Surrogate-model predictions

hexagonal Zr(10-11)/hexagonal TaB2(10-12) interface | ML-r²SCAN+rVV10 | W_sep 5.2 J/m2
hexagonal CrSi2(10-10)/tetragonal Ca4P2O(001) interface | ML-r²SCAN+rVV10 | W_sep 1.61 J/m2
cubic Mo3Ge(100)/orthorhombic Sr2Ge(100) interface | ML-r²SCAN+rVV10 (remark: this method failed a lab check: work of separation) | W_sep 1.86 J/m2
Ti-terminated 211 MAX-type Ti2GaC(0001)–Bi(0001) interface | ML-r²SCAN+rVV10 (remark: this method has passed no lab check, and failed one on pairs that react) | W_sep 2.2 J/m2
Im-3m W(110) on Pm-3m TiRu(100) | ML-r²SCAN+rVV10 | W_sep 5.35 J/m2
orthorhombic CrB(010)/orthorhombic Sr2Nb2O7(010) interface | ML-r²SCAN+rVV10 (remark: this method failed a lab check: work of separation) | W_sep 1.74 J/m2
tetragonal Fe2B(001)/orthorhombic Cr3C(011) interface | ML-r²SCAN+rVV10 | W_sep 5.15 J/m2
orthorhombic ZrSi2(021)/tetragonal FeNi(100) interface | ML-r²SCAN+rVV10 | W_sep 3.87 J/m2
cubic TmIn3(110)/hexagonal Re(10-10) interface | ML-r²SCAN+rVV10 | W_sep 3.25 J/m2
cubic YB12(100)/TaN(10-11) (P-62m) interface | ML-r²SCAN+rVV10 | W_sep 3.31 J/m2
Fm-3m NiSi2(111) on Pm-3m Ti3InN(111) | ML-r²SCAN+rVV10 | W_sep 3.14 J/m2
tetragonal TeO2(101)/tetragonal ScVO4(110) interface | ML-r²SCAN+rVV10 | W_sep 0.59 J/m2